Output of a DFT surrogate (not simulated directly).

amorphous Si70Al25Ta5 oxide by ML-r²SCAN+rVV10 (remark: a learned potential made the glass) -> mass density ρ<sub>m</sub> 2.60 g/cm^3
amorphous Hf67Zr18La15 oxide by ML-r²SCAN+rVV10 (remark: a learned potential made the glass) -> mass density ρ<sub>m</sub> 8.22 g/cm^3
a-Sn<sub>0.65</sub>Ta<sub>0.35</sub>O<sub>x</sub> by ML-r²SCAN+rVV10 (remark: a learned potential made the glass) -> mass density ρ<sub>m</sub> 7.06 g/cm^3
a-Te<sub>0.69</sub>Au<sub>0.16</sub>As<sub>0.15</sub> by ML-r²SCAN+rVV10 (remark: a learned potential made the glass) -> mass density ρ<sub>m</sub> 6.46 g/cm^3
a-Si<sub>0.7</sub>Ba<sub>0.18</sub>Na<sub>0.12</sub>O<sub>x</sub> by ML-r²SCAN+rVV10 (remark: a learned potential made the glass) -> mass density ρ<sub>m</sub> 3.04 g/cm^3
amorphous lanthanum hafnium silicon oxynitride (La<sub>0.58</sub>Hf<sub>0.32</sub>Si<sub>0.1</sub>O<sub>1.041</sub>N<sub>0.446</sub>) by ML-r²SCAN+rVV10 (remark: a learned potential made the glass) -> mass density ρ<sub>m</sub> 7.00 g/cm^3
amorphous Fe75B18Nb7 by ML-r2SCAN meta-GGA (remark: a learned potential made the glass) -> mass density ρ<sub>m</sub> 7.51 g/cm^3
amorphous S57Mg31Si12 oxide by ML-r²SCAN+rVV10 (remark: a learned potential made the glass) -> mass density ρ<sub>m</sub> 2.77 g/cm^3
amorphous zinc indium tin oxide (In/(Zn+In+Sn) = 0.33, Sn/(Zn+In+Sn) = 0.1) by ML-r²SCAN+rVV10 (remark: a learned potential made the glass) -> mass density ρ<sub>m</sub> 6.25 g/cm^3
amorphous Ni52Si29Ti19 oxide by ML-r²SCAN+rVV10 (remark: a learned potential made the glass) -> mass density ρ<sub>m</sub> 3.92 g/cm^3
amorphous Ti77Fe23 oxide by ML-r²SCAN+rVV10 (remark: a learned potential made the glass) -> mass density ρ<sub>m</sub> 4.15 g/cm^3
amorphous zirconium calcium lanthanum oxynitride (Zr<sub>0.57</sub>Ca<sub>0.25</sub>La<sub>0.18</sub>O<sub>0.438</sub>N<sub>0.814</sub>) by ML-r²SCAN+rVV10 (remark: a learned potential made the glass) -> mass density ρ<sub>m</sub> 5.03 g/cm^3
a-La<sub>0.65</sub>Te<sub>0.35</sub>O<sub>x</sub> by ML-r²SCAN+rVV10 (remark: a learned potential made the glass) -> mass density ρ<sub>m</sub> 5.89 g/cm^3
amorphous Fe78P17Cr5 by ML-r2SCAN meta-GGA (remark: a learned potential made the glass) -> mass density ρ<sub>m</sub> 7.15 g/cm^3
a-Si<sub>0.46</sub>Hf<sub>0.33</sub>Zr<sub>0.13</sub>La<sub>0.08</sub>O<sub>x</sub> by ML-r²SCAN+rVV10 (remark: a learned potential made the glass) -> mass density ρ<sub>m</sub> 5.24 g/cm^3
amorphous Si42In33Zn25 oxide by ML-r²SCAN+rVV10 (remark: a learned potential made the glass) -> mass density ρ<sub>m</sub> 4.55 g/cm^3
a-Se<sub>0.52</sub>Sn<sub>0.27</sub>Si<sub>0.21</sub> by ML-r²SCAN+rVV10 (remark: a learned potential made the glass) -> mass density ρ<sub>m</sub> 4.43 g/cm^3
a-Si<sub>0.44</sub>Te<sub>0.3</sub>Zn<sub>0.26</sub>O<sub>x</sub> by ML-r²SCAN+rVV10 (remark: a learned potential made the glass) -> mass density ρ<sub>m</sub> 4.03 g/cm^3
amorphous silicon yttrium oxynitride (Si<sub>0.58</sub>Y<sub>0.42</sub>O<sub>0.751</sub>N<sub>0.693</sub>) by ML-r²SCAN+rVV10 (remark: a learned potential made the glass) -> mass density ρ<sub>m</sub> 3.98 g/cm^3
a-Ni<sub>0.56</sub>Si<sub>0.44</sub> by ML-r2SCAN meta-GGA (remark: a learned potential made the glass) -> mass density ρ<sub>m</sub> 6.54 g/cm^3
amorphous Ge25Se38S37 by ML-r²SCAN+rVV10 (remark: a learned potential made the glass) -> mass density ρ<sub>m</sub> 3.35 g/cm^3
amorphous silicon calcium oxynitride (Si<sub>0.63</sub>Ca<sub>0.37</sub>O<sub>0.22</sub>N<sub>0.94</sub>) by ML-r²SCAN+rVV10 (remark: a learned potential made the glass) -> mass density ρ<sub>m</sub> 2.97 g/cm^3
amorphous hafnium lanthanum silicon oxynitride (Hf<sub>0.52</sub>La<sub>0.39</sub>Si<sub>0.09</sub>O<sub>1.018</sub>N<sub>0.525</sub>) by ML-r²SCAN+rVV10 (remark: a learned potential made the glass) -> mass density ρ<sub>m</sub> 7.72 g/cm^3
amorphous Cu41Si30Ge29 oxide by ML-r²SCAN+rVV10 (remark: a learned potential made the glass) -> mass density ρ<sub>m</sub> 3.80 g/cm^3
cobalt-nickel-phosphorus amorphous alloy (70 at.% Co, 10 at.% Ni and 20 at.% P) by ML-r2SCAN meta-GGA (remark: a learned potential made the glass) -> mass density ρ<sub>m</sub> 8.14 g/cm^3
a-Ge<sub>0.57</sub>S<sub>0.33</sub>Y<sub>0.1</sub> by ML-r²SCAN+rVV10 (remark: a learned potential made the glass) -> mass density ρ<sub>m</sub> 4.39 g/cm^3
W<sub>0.67</sub>Zr<sub>0.21</sub>B<sub>0.12</sub> amorphous alloy by ML-r2SCAN meta-GGA (remark: a learned potential made the glass) -> mass density ρ<sub>m</sub> 14.54 g/cm^3
amorphous gallium-germanium-selenium (10 at.% Ga, 50 at.% Ge and 40 at.% Se) by ML-r²SCAN+rVV10 (remark: a learned potential made the glass) -> mass density ρ<sub>m</sub> 4.93 g/cm^3
a-Sn<sub>0.37</sub>Zn<sub>0.34</sub>Y<sub>0.29</sub>O<sub>x</sub> by ML-r²SCAN+rVV10 (remark: a learned potential made the glass) -> mass density ρ<sub>m</sub> 5.96 g/cm^3
a-Se<sub>0.39</sub>Te<sub>0.37</sub>As<sub>0.24</sub> by ML-r²SCAN+rVV10 (remark: a learned potential made the glass) -> mass density ρ<sub>m</sub> 4.99 g/cm^3
a-Hf<sub>0.89</sub>Sr<sub>0.11</sub>O<sub>x</sub> by ML-r²SCAN+rVV10 (remark: a learned potential made the glass) -> mass density ρ<sub>m</sub> 8.89 g/cm^3
a-La<sub>0.4</sub>Te<sub>0.39</sub>Ti<sub>0.11</sub>Ga<sub>0.1</sub>O<sub>x</sub> by ML-r²SCAN+rVV10 (remark: a learned potential made the glass) -> mass density ρ<sub>m</sub> 5.56 g/cm^3